Approximate values: calculated results with some random noise added.

Method: approximate DFT (r2SCAN); property: E_b for (W_Mo-V_Mo)^× from W_Mo^× + V_Mo^× (isolated defects minus complex); structure: W on Mo's site next to a vacancy of Mo in 2H-MoS2 (P63/mmc); value: about 0.11 eV.
In approximate r2SCAN+rVV10 with HSE06 band edges, the valence band discontinuity ΔE_v (positive if higher in the film) associated with Li2Te (110) on a HfGeO4 (112) substrate is about 2.1 eV.
Turning to P21/m HfSe3(001) on P-4m2 Si3Ge(112) [diamond structure (110)], the approximate r2SCAN+rVV10 with HSE06 band edges conduction band discontinuity ΔE_c (positive if higher in the film) amounts to about -0.11 eV.
Here the three-dimensional migration energy for manganese interstitial migration in Al2 O3 (R-3c, corundum, q = +3, unpaired electrons: 2) (remark: If the spin changes on the way, to 4 unpaired electrons, the barrier in r2SCAN could be as low as 2.45 eV; In HSE06 the form with 4 unpaired electrons is 0.11 eV lower, and its own barrier is 2.27 eV) is given by approximate DFT (r2SCAN) as 3.65 eV.
For iron interstitial migration in O1 Zn1 (q = +2, unpaired electrons: 4), the upper limit on E_mig for 3D diffusion expected from approximate DFT (r2SCAN) is about 0.48 eV.
The entry for a crystalline MoWC2 gate on a-ZrO2, interfacial oxygen 4.5 nm⁻² (remark: a learned potential made the glass) records the approximate DFT (r2SCAN) work per unit area to separate the interface without relaxation as 3.25 J/m2.
Approximate DFT (r2SCAN) | the V_Te–P_Te center in Te1 Zn1 (remark: the host may rearrange around P_Te–v_Te(-1); P_Te–v_Te can rearrange into a lower defect) | metastable (0/-1) CTL above the VBM | 0.76 eV
Density functional theory with approximate hybrid DFT (HSE06) puts the partitioning energy (bulk Al0.25Ga0.75N minus bulk GaN) for a substitutional Zn impurity (Al or Ga site) at the Al0.25Ga0.75N/GaN(0001) interface (2.85×10¹⁴ cm⁻²) at about 0.04 eV.
Approximate hybrid DFT (HSE06) metastable (+6/+5) CTL above the VBM for the C_O defect in monoclinic ZrO2 (P2_1/c) (remark: C_O(+6) may not be converged): about 3.3 eV.
According to approximate r2SCAN (Ansatz, grain ang: 15, mesh ang: 45, relaxed ang: 10), the grain boundary segregation energy per defect for the Co Σ11(113) grain boundary with Si substituted at the tight site equals about 0.36 eV.
Next is Pb_Ge or Pb_Si at the Si0.75Ge0.25/Si(001) interface (1.69×10¹⁴ cm⁻²) (remark: the alloy is an ordered stand-in), where approximate DFT (r2SCAN) puts the band line-up shift (Si0.75Ge0.25 minus Si) at 0.01 eV.
If approximate hybrid DFT (HSE06) is used for Se on Si's site next to interstitial N in diamond cubic Si (Fd-3m), the resulting E_b for Fermi energy at the conduction band edge (isolated defects minus complex) is about 1.6 eV.
